1. MoO₃ (100) [Pnma] on BP (111)B [F4̄3m]: ML-r2SCAN+rVV10 (remark: this method failed a lab check) work of separation W_sep 1.16 J m-2
2. P63/mmc C(0001) on F-43m GaAs(100): ML-r2SCAN+rVV10 (remark: this method failed a lab check) work of separation W_sep 0.29 J m-2
3. ZnCN₂ (110) [I4̄2d] on GaN (110) [F4̄3m]: ML-r2SCAN+rVV10 (remark: this method failed a lab check) work of separation W_sep 0.97 J m-2
4. W (110) [Im3̄m] on CoPt (101) [P4/mmm], fit 3: ML-r2SCAN+rVV10 (remark: this method failed a lab check) work of separation W_sep 5.24 J m-2
5. I4/mmm In(110) on C2/m Sc2Si2O7(110), fit 3: ML-r2SCAN+rVV10 (remark: this method failed a lab check) work of separation W_sep 0.40 J m-2
6. LaOS (201) [Cmce] on TiAl₃ (112) [I4/mmm]: ML-r2SCAN+rVV10 (remark: this method failed a lab check) work of separation W_sep 1.80 J m-2
7. P63/mmc NbSe2(0001) on P42/mnm TaO2(100): ML-r2SCAN+rVV10 (remark: this method failed a lab check) work of separation W_sep 0.61 J m-2
8. Ti (101̄1) [P6₃/mmc] on BiVO₄ (110) [C2/c]: ML-r2SCAN+rVV10 (remark: this method failed a lab check) work of separation W_sep 4.59 J m-2
9. HfO₂ (010) [Pbca] on MgI₂ (0001) [P3̄m1]: ML-r2SCAN+rVV10 (remark: this method failed a lab check) work of separation W_sep 0.27 J m-2
10. ScAl₃ (100) [Pm3̄m] on ZrSe₂ (0001) [P3̄m1]: ML-r2SCAN+rVV10 (remark: this method failed a lab check) work of separation W_sep 0.91 J m-2
11. Bi₄Se₃ (0001) [R3̄m] on CaSO₄ (001) [Cmcm]: ML-r2SCAN+rVV10 (remark: this method failed a lab check) work of separation W_sep 0.22 J m-2
12. P6/mmm YSi2(11-20) on P63/mmc BN(0001): ML-r2SCAN+rVV10 (remark: this method failed a lab check) work of separation W_sep 0.38 J m-2
13. K₂Te (111) [Fm3̄m] on FeAs₂ (010) [Pnnm]: ML-r2SCAN+rVV10 (remark: this method failed a lab check) work of separation W_sep 0.31 J m-2
14. BiO₂ (100) [C2/c] on ZrS₃ (001) [P2₁/m]: ML-r2SCAN+rVV10 (remark: this method failed a lab check) work of separation W_sep 0.22 J m-2
15. Ga₂O₃ (0001) [R3̄c] on RuO₂ (110) [P4₂/mnm]: ML-r2SCAN+rVV10 (remark: this method failed a lab check) work of separation W_sep 1.12 J m-2
16. C (0001) [P6₃/mmc] on Ar (111) [Fm3̄m]: ML-r2SCAN+rVV10 (remark: this method failed a lab check) work of separation W_sep 0.16 J m-2